Learned estimates of DFT results (not first-principles results)

ZnSnSb2 (R3m) / ML-r²SCAN+rVV10 / ħω_p 1.1 eV
NbPd4Zn5 (P4/mmm) / ML-DFT-r2SCAN / ħω_p 4.9 eV